Surrogate-model predictions

Formula  Theory  Remark  Ideal work of separation (W_sep) [J/m2]
C2/m NbAs2(10-1) on Cmcm SrSn(010)  ML-predicted r²SCAN+rVV10  -  1.16
Cr3C2(001) on top of Ti3AlC2(0001)  ML-predicted r²SCAN+rVV10  -  4.91
I4/mcm Mo5Si3(110) on P63/mmc Sm(0001)  ML-predicted r²SCAN+rVV10  -  3.29
SrO(100) on top of CdF2(110)  ML-predicted r²SCAN+rVV10  -  1.53
TbZn(100) on top of CuAu(101)  ML-predicted r²SCAN+rVV10  -  3.04
P42/mnm RuO2(110) on P63/mmc Ti2AlC(0001)  ML-predicted r²SCAN+rVV10  -  5.6
Sn(101) on top of HgI2(001)  ML-predicted r²SCAN+rVV10  this method failed a lab check: work of separation  0.3
NbAs(001) on top of CrB4(101)  ML-predicted r²SCAN+rVV10  -  4.33
Cr2AlC(0001) on top of TiAl3(001)  ML-predicted r²SCAN+rVV10  -  4.74
Mg(10-10) on top of BiAlO3(11-20)  ML-predicted r²SCAN+rVV10  this method failed a lab check: work of separation  2.62
Au(100) on top of Zr3Te(100)  ML-predicted r²SCAN+rVV10  -  3.15
P-42m AgIn5Se8(001) on I4/mmm KrF2(101)  ML-predicted r²SCAN+rVV10  -  0.21
Sr(10-10) on top of Cu(100)  ML-predicted r²SCAN+rVV10  -  1.88
BaAl2O4(0001) on top of BeO(0001)B  ML-predicted r²SCAN+rVV10  -  2.38
In(001) on top of InGaSb2(001) [zincblende (100)]  ML-predicted r²SCAN+rVV10  this method failed a lab check: work of separation  0.79
Sb2S3(100) on top of Sb2AsS2(20-1)  ML-predicted r²SCAN+rVV10  -  0.33